| formula | symmetry | system | method | ionization potential (IP) [eV] |
|---|---|---|---|---|
| LiMgInTeO6 | P21 | (12-1) surface | ML-r²SCAN+rVV10 | 6.76 |
| (111) SrCaZr2TiO8 surface | P-1 | - | ML-DFT (r2SCAN) | 6.17 |
| (131) La2TiO5 surface | C2/m | - | ML-DFT (r2SCAN) | 5.76 |
| SrMg2N2 | P63/mmc | (10-12) surface | ML-DFT (r2SCAN) | 2.65 |
| (101) Sr2CaCu2HgO6 surface | P4/mmm | - | ML-DFT (r2SCAN) | 3.93 |
| C4H6N4O8 | P-1 | (010) surface | ML-DFT (r2SCAN) | 7.20 |
| (311) Mg6Ti9N16 surface | C2/m | - | ML-DFT (r2SCAN) | 4.45 |
| (01-15) Na2GdYSe4 surface | R-3m | - | ML-r²SCAN+rVV10 | 5.20 |
| (11-20) Mg24CeZr5O36 surface | P-3 | - | ML-DFT (r2SCAN) | 5.14 |
| (10-14) ZnSn(FeO3)2 surface | R-3 | - | ML-DFT (r2SCAN) | 6.32 |
| K2FeNpO6 | Fm-3m | (100) surface | ML-r²SCAN+U+rVV10 | 4.39 |
| (02-21) Li13GdI18Br2 surface | R-3m | - | ML-r²SCAN+D4 | 6.00 |
| Zr5SnO12 | Pca21 | (120) surface | ML-DFT (r2SCAN) | 6.75 |
| (001) Zr2Tl2In4TeO18 surface | P2/c | - | ML-r²SCAN+rVV10 | 6.92 |
| (10-14) CaMgSe2 surface | R3m | - | ML-r²SCAN+rVV10 | 5.11 |
| (0001) Zn3SnS2F6 surface | P-3m1 | - | ML-DFT (r2SCAN) | 8.12 |
| (100) FrAuBi2Br6 surface | Pa-3 | - | ML-DFT (r2SCAN) | 6.34 |
| (0001) Gd6WO12 surface | R-3 | - | ML-DFT (r2SCAN) | 5.90 |
| (10-4) BiSbF8 surface | P2_1/c | - | ML-r²SCAN+rVV10 | 9.72 |
| ScTi4SbO12 | P21212 | (031) surface | ML-DFT (r2SCAN) | 7.43 |
| (010) CZSiS surface | Cmcm | - | ML-r²SCAN+rVV10 | 5.09 |
| (10-1) Cs2H2Po surface | C2/c | - | ML-DFT (r2SCAN) | 3.78 |
| (100) cadmium aluminum oxide surface | I-4 | - | ML-DFT (r2SCAN) | 6.91 |
| (21-31) RbRhSiSeS3 surface | R-3 | - | ML-DFT (r2SCAN) | 4.74 |